Surrogate-model predictions

{"formula": "HfZrO4", "sg": "Pc", "case": "nearest-neighbour pair of I occupying one O site and the Se-on-O substitution, an ordered alloy", "xc": "surrogate HSE06", "remark": "shallow levels aren't counted", "transition level above valence band (+5/+3) [eV]": 1.01}
{"formula": "bixbyite In2O3", "case": "nearest-neighbour pair of a vacant O site and the Sr_In substitutional defect", "xc": "estimated HSE06", "remark": "shallow levels aren't counted", "transition level above valence band (+2/+1) [eV]": 0.09}
{"formula": "α-Al2O3", "case": "nearest-neighbour configuration of Si at a site normally held by Al and Fe occupying one Al site", "xc": "ML-HSE06", "remark": "shallow levels aren't counted", "location of ε(+3/+2) above the valence band edge [eV]": 0.06}
{"formula": "β-Ga2O3", "sg": "C2/m", "case": "complex of Li on the Ga sublattice and As at a site normally held by Ga at nearest-neighbour separation", "xc": "ML-HSE06", "remark": "shallow levels aren't counted", "ε(+2/+1) above the valence band maximum [eV]": 0.73}